Estimated by a model fitted to DFT

Compound & Symmetry & System & Theory & Result \\
\hline
HfO$_{2}$ & Pca2$_{1}$, orthorhombic & lithium–oxygen defect pair (Li$_{\mathrm{Hf}}$–O$_{\mathrm{i}}$) & ML-HSE06 & E$_{b}$ for E$_{F}$ = E$_{v}$ + E$_{g}$/2 (isolated defects minus complex) -0.27 eV \\
baddeleyite (ZrO$_{2}$) & - & calcium–molybdenum defect pair (Ca$_{\mathrm{Zr}}$–Mo$_{\mathrm{Zr}}$) & surrogate HSE06 & E$_{b}$ for (Ca$_{\mathrm{Zr}}$-Mo$_{\mathrm{Zr}}$)$^{••}$ formed from Ca$_{\mathrm{Zr}}^{×}$ + Mo$_{\mathrm{Zr}}^{••}$ (isolated defects minus complex) 0.28 eV \\